{"compound": "monolayer SnO on Sb(0001)", "method": "ML-r2SCAN+rVV10 with HSE06 band edges", "remark": "this method failed a lab check", "φ_Bn [eV]": 1.9}
{"compound": "film of Sm2O3 on SiGe", "method": "ML-r2SCAN with hybrid band edges", "remark": "a learned potential made the glass; this method failed a lab check; 4f levels left out", "barrier height for electrons going from the semiconductor to the insulator [eV]": 1.8}
{"compound": "triclinic CaLa7Mg5Nb3O24", "space_group": "P1", "method": "ML-HSE06", "remark": "without LO-TO splitting", "maximum zone-center phonon frequency (no LO-TO splitting) [cm⁻¹]": 778}
{"compound": "Os3Ir electrode on SiO2", "method": "ML-r²SCAN", "remark": "a learned potential made the glass", "unrelaxed W_ad [J/m^2]": 0.8}
{"compound": "a-Al–Si–O–N (24.3 at.% Al, 14.3 at.% Si, 54 at.% O and 7.4 at.% N)", "method": "an ML model of a learned potential", "mass density [g/cm^3]": 2.7}
{"compound": "a-TaCN (atomic ratio Ta:C:N = 38:22:40, 2.855 g/cm3)", "method": "ML-r2SCAN+rVV10", "remark": "a learned potential made the glass", "formation energy [eV per atom]": -0.6}
{"compound": "Ca2MnScO5", "space_group": "Ima2", "system": "(211) surface", "method": "ML-r²SCAN", "E_surf [J/m^2]": 1.3}
{"compound": "PuInGeS4", "space_group": "P-1", "method": "ML-HSE06", "predicted band gap [eV]": 1.9}
{"compound": "a-Sn–Zn–Mg–O (19 at.% Sn, 15 at.% Zn, 6.5 at.% Mg and 59.5 at.% O)", "method": "ML-r²SCAN", "remark": "a learned potential made the glass", "static dielectric constant": 14}
{"compound": "Ba (110) on top of NaF (110)", "method": "ML-r2SCAN+rVV10 with HSE06 band edges", "φ_Bn [eV]": 1.2}
{"compound": "orthorhombic ZnGa2TiO6", "space_group": "Imm2", "system": "at 300 K", "method": "ML-r²SCAN", "isotopically pure κ_ph [W/(m·K)]": 10}
{"compound": "YPt3 contact on 4H-SiC (0001)", "method": "ML-r2SCAN with HSE06 band edges", "remark": "this method failed a lab check", "φ_Bn [eV]": 1.6}
{"compound": "CoAl (110) on top of MgGa2O4 (001)", "method": "ML-r2SCAN+rVV10", "remark": "this method failed a lab check", "work of separation (WoS) [J/m^2]": 0.9}
{"compound": "Mn4ZnCuPd2Rh14", "space_group": "P2/m", "method": "ML-r²SCAN", "bulk modulus K [GPa]": 211}
{"compound": "orthorhombic TcBr3", "space_group": "Pmmn", "system": "(012) facet", "method": "ML-r2SCAN+rVV10", "IP [eV]": 5.8}
{"compound": "Nd3MnCrS7", "space_group": "Cc", "method": "ML-HSE06", "remark": "4f levels left out", "predicted band gap [eV]": 1.3}
{"compound": "tetragonal MoIr4Sb", "space_group": "I4/mmm", "method": "ML-r²SCAN", "predicted band gap [eV]": 0.0}
{"compound": "La6As2OTe3", "space_group": "R3m", "method": "ML-HSE06", "predicted band gap [eV]": 0.0}
{"compound": "monoclinic Na4Mn2Si3O10", "space_group": "C2/c", "system": "(001) facet", "method": "ML-r2SCAN+U", "E_surf [J/m^2]": 0.8}
{"compound": "triclinic NiRh2F9", "space_group": "P-1", "method": "ML-HSE06", "predicted band gap [eV]": 1.0}
{"compound": "orthorhombic Ag2RuF6", "space_group": "Immm", "method": "ML-r²SCAN", "effective mass of a hole (m*_h) [m₀]": 6}
{"compound": "LaTaO4", "space_group": "C2/c", "method": "ML-r²SCAN", "remark": "without LO-TO splitting", "maximum zone-center phonon frequency (no LO-TO splitting) [cm⁻¹]": 811}
{"compound": "Ag6GeO4(SO4)", "space_group": "I41/amd", "system": "interstitial H", "method": "an ML model of the study of a defect (r2SCAN, against HSE06's band edges)", "remark": "further charges may be stable", "defect formation energy E_f (E_F at midgap, most favorable chemical potentials) [eV]": 1.0}
{"compound": "Hf2Be8Ga4Ni7Pt", "space_group": "R3", "method": "ML-r²SCAN", "G [GPa]": 87}